Neural-network predictions for real and hypothetical materials:

At the ML-DFT (PBEsol) level, the (104) surface plane of HfZr3Fe4 [P4/mmm] shows a work function of 4.29 eV.

At the ML model of the study of adsorption in HSE06+D4 (starting from r2SCAN's structures) level, the (010) surface plane of CaCu3Al2 [Cmmm] shows an adsorption energy of OH by HSE06+D4 of -2.00 eV.

At the ML-HSE06 + spin-orbit coupling level, the zinc telluride/Zn0.0625Mg0.9375S0.4375Te0.5625 heterojunction grown on GaAs(001) (remark: this method failed a lab check) shows an electron barrier from the first layer into the second of -0.29 eV.

At the ML-r2SCAN+rVV10 with HSE06 band edges level, H substituting for S in P15S2 [P1] (at the allowed chemical potentials that minimize its formation energy) (remark: further charges may be stable) shows a formation energy with Fermi level in mid gap of 1.11 eV.